Within ML-r2SCAN meta-GGA, MoPt2Si3 on InP(110) is found to have an interfacial energy γ of 0.84 J m⁻². melt-quenched amorphous Pb0.51Ba0.37In0.12O1.06 was studied in ML-r²SCAN+rVV10 (remark: a learned potential made the glass), where its Young's modulus E equals 33.6 GPa. Within ML-r²SCAN+rVV10, AlOTe3 (2L) (remark: this method failed a lab check) is found to have an interfacial work of separation of 0.325 J m⁻². Within ML-r2SCAN meta-GGA, Mn2Al3 [Immm] is found to have a bulk modulus of 95 GPa. K2Cu3Te3 [P63/mcm] was studied in ML-r2SCAN meta-GGA, where its ΔHf equals -0.51 eV/atom. Within ML-GW (G0W0@HSE06), Ca3Mg3Si7As12 [P-6m2] is found to have an estimated Eg of 1.11 eV. Within ML-r2SCAN meta-GGA, the (01-3) surface of Be35NbO36 [P1] is found to have an ionisation energy of 3.15 eV. Within ML-r2SCAN meta-GGA, the a-Al2O3–crystalline Nb3Tl interface (remark: a learned potential made the glass) is found to have a W_sep (unrelaxed) of 2.08 J m⁻².